compound; symmetry; method; predicted band gap [eV]
Cd2Si3O8; C2/m; ML-hybrid DFT (HSE06); 4.69